Surrogate-model predictions

According to surrogate r²SCAN+rVV10, cubic TaIr3(110) deposited on cubic RuS2(100) (remark: this method failed a lab check: work of separation) has a W_sep of 2.82 J m-2. According to surrogate r²SCAN+rVV10, monoclinic TaSe3(10-2) deposited on orthorhombic antiperovskite Sr3SiO(001) (remark: this method failed a lab check: work of separation) has a W_sep of 1.43 J m-2. At the surrogate r²SCAN+rVV10 level, orthorhombic Nb3B4(001) deposited on CsCl-type ThTe(110) shows a W_sep of 2.77 J m-2. According to surrogate r²SCAN+rVV10, tetragonal K2PtCl4(111) deposited on tetragonal SnO2(100) has a W_sep of 0.52 J m-2. At the surrogate r²SCAN+rVV10 level, Fddd TiGe2(111) on C2/m CoGe(100) shows a W_sep of 2.69 J m-2. According to surrogate r²SCAN+rVV10, hexagonal SrPd5(10-10) deposited on cubic YZn(110) has a W_sep of 4.13 J m-2. At the surrogate r²SCAN+rVV10 level, rhombohedral B6P(0001) deposited on antifluorite Be2C(111) shows a W_sep of 1.98 J m-2. At the surrogate r²SCAN+rVV10 level, α-W(110) deposited on orthorhombic SrSn(010) shows a W_sep of 1.79 J m-2. According to surrogate r²SCAN+rVV10, half-Heusler YPtSb(110) deposited on rhombohedral KPrO2(0001) has a W_sep of 0.49 J m-2. According to surrogate r²SCAN+rVV10, L12 CuAu3(110) deposited on cubic K2PtCl6(110) (remark: this method failed a lab check: work of separation) has a W_sep of 0.61 J m-2. According to surrogate r²SCAN+rVV10, tetragonal TaO2(110) deposited on tetragonal SrS2(112) (remark: this method failed a lab check: work of separation) has a W_sep of 1.56 J m-2. At the surrogate r²SCAN+rVV10 level, cubic LaAlO3(110) deposited on 1:2 ordered perovskite Ba3MgNb2O9(01-11) shows a W_sep of 1.22 J m-2.